# Learned estimates of DFT results for materials that may not exist

Bi2AlSe4Br in C2/m, No. 12 was studied in ML-r2SCAN+rVV10 shifted to the HSE06 gap, where its optical constant n at 589 nm equals 3.7.